Estimates, from a fitted model

# ML-estimated Debye temperature θ_D [kelvin]; ML-estimated polycrystalline shear modulus [GPa]; ML-estimated bulk modulus [GPa]
Eu2Si3Cu8 is 300, 49, 94
ZrPdGe is 380, 79, 158
I4/mmm CaB2 is 780, 90, 116
TaSnSe is 250, 49, 95
RbLuW2O8 is 290, 38, 108
Ba₀.₉₄Sr₀.₀₆Mn₂P₂ is 330, 36, 54
YbGe₂Au₂ is 180, 24, 93
Im3̄ LaFe₄Bi₁₂ is 180, 28, 67
Zr2CuH2N4 is 470, 67, 135
Pbcn GePd₂ is 260, 42, 157
Cu2SiO4 is 480, 54, 96
Mo₀.₁₂W₀.₈₈S₂ is 260, 42, 57
Fmmm BaFe₂Sb₂ is 250, 32, 57
BaCaSm₂O₅ is 380, 59, 109
P4/nmm LaNiMnN is 310, 48, 110
Ca₂NbAsN₆ is 490, 58, 106